crystal  space group  functional  remark  result
tetragonal Cu16AlB15Se32  I-4  ML-r²SCAN+rVV10  -  shear modulus of elasticity 52 GPa
interface between Cu3In and a-HfO2, interfacial oxygen 4.5 nm⁻²  -  ML-r2SCAN  a learned potential made the glass  unrelaxed work of separation 2.65 J/m²